Learned estimates of DFT results for real and hypothetical materials.

Task: estimate the ML-DFT (r2SCAN) result for Cr4GeIr2As [P-6m2, #187].
Answer: universal anisotropy 0.238